Estimates from a network trained on simulations for real and hypothetical materials (not first-principles results):

* amorphous Sn55Zn39Al6 oxide: ML-r2SCAN+rVV10 (remark: a learned potential made the glass) density 6.16 g/cm³
* (100)-oriented monoclinic Y5Rh2O12 surface (space group C2/m, no. 12): ML-DFT (r2SCAN) work function 3.41 eV
* ZnTe(110)/Bi2Se3O10(100): ML-r2SCAN+rVV10 with HSE06 band edges valence offset (film less substrate) 3.24 eV
* InP0.875As0.125/Zn0.9375Mg0.0625S0.3125Se0.6875 heterostructure on a (110) InP substrate: ML-HSE06+SOC (remark: this method failed a lab check) hole barrier from the first layer into the second 0.53 eV
* FeZn/a-ZrO2 interface: ML-DFT (r2SCAN) (remark: a learned potential made the glass) unrelaxed work of separation 0.98 J/m²
* orthorhombic KNa2BiO3 (space group Pmmn, no. 59): ML-DFT (r2SCAN) hole mass 3.9 m_e
* amorphous Se oxynitride with 80% N: ML-r2SCAN+rVV10 (remark: a learned potential made the glass) Young's modulus 29.1 GPa
* tetragonal Zr2Ga2NiHRh9 (space group P4/mmm, no. 123): ML-DFT (r2SCAN) bulk modulus 223 GPa
* tetragonal NbPd14Zn (space group P4/mmm, no. 123): ML-DFT (r2SCAN) bulk modulus 185 GPa
* orthorhombic CuCaF3 (space group Pnma, no. 62): ML-r2SCAN+U+rVV10 estimated band gap 1.97 eV
* amorphous Al0.55Na0.28Si0.17O1.31: ML-r2SCAN+rVV10 (remark: a learned potential made the glass) density 2.61 g/cm³
* amorphous Ge0.59Si0.13Te0.28: an ML model of a learned potential density 4.84 g/cm³